Surrogate-model predictions

compound, symmetry, case, functional, remark, result
rhombohedral LaAlO3, -, nearest-neighbour configuration of the Ti-on-La substitution and N occupying one O site, ML-predicted HSE06, shallow levels aren't counted, -1/-2 thermodynamic level (from VBM) 4.78 eV
cubic BN, -, C_N-Ca_B complex, surrogate HSE06, shallow levels aren't counted, transition level above valence band (0/-1) 2.05 eV
θ-Al2O3, -, complex of Mg substituting for Al and Mn at an interstitial site at nearest-neighbour separation, ML-predicted HSE06, shallow levels aren't counted, E(+1/0) − E_VBM 3.41 eV
α-quartz SiO2, P3221, complex of arsenic in place of one silicon atom and yttrium on the silicon site, estimated HSE06, shallow levels aren't counted, location of ε(+1/0) above the valence band edge 1.12 eV
monoclinic HfO2, P21/c, nearest-neighbour pair of Fe on the Hf sublattice and an extra N atom between lattice sites, estimated HSE06, shallow levels aren't counted, transition level above valence band (-3/-5) 4.24 eV
monoclinic ZrO2, P21/c, "interstitial O next to interstitial vanadium (V, which isn't a vacancy)", surrogate HSE06, shallow levels aren't counted, acceptor ionization energy (0/−) 3.75 eV
cubic Sc2O3, Ia-3, nearest-neighbor pair of Zr at a Sc site and W at a Sc site, ML-estimated HSE06, shallow levels aren't counted, transition level above valence band (-2/-3) 5.66 eV
hexagonal La2O3, -, "substitutional Mo on the La sublattice paired with an extra, interstitial Li atom", surrogate HSE06, shallow levels aren't counted, +2/+1 level relative to the VBM 3.77 eV